Machine-learning estimates, not calculations

Nb3Au(110) (Pm-3n)/YZn(110) (Pm-3m) interface
functional: ML-r2SCAN+rVV10
W_sep: 3.42 J m-2

Ir(111) (Fm-3m)/Bi2Ir2O7(100) (Fd-3m) interface
functional: ML-r2SCAN+rVV10
W_sep: 1.81 J m-2

Ti5Te4(110) (I4/m)/Li2O(111) (Fm-3m) interface
functional: ML-r2SCAN+rVV10
remark: this method failed a lab check: work of separation
W_sep: 0.29 J m-2

BN(110) (F-43m)/Rh2O3(100) (Pbcn) interface
functional: ML-r2SCAN+rVV10
W_sep: 1.61 J m-2

I4/mmm Pt2Si(101) on P4/mbm Hf3Si2(100)
functional: ML-r2SCAN+rVV10
W_sep: 3.77 J m-2

Fm-3m LaTe(100) on Pm-3m ScF3(100)
functional: ML-r2SCAN+rVV10
remark: this method failed a lab check: work of separation
W_sep: 0.66 J m-2

Pd3Sn(110) (Pm-3m)/Ni(110) (Fm-3m) interface
functional: ML-r2SCAN+rVV10
W_sep: 3.41 J m-2

CoPt(001) (P4/mmm)/ZrSi(111) (Cmcm) interface
functional: ML-r2SCAN+rVV10
W_sep: 4.41 J m-2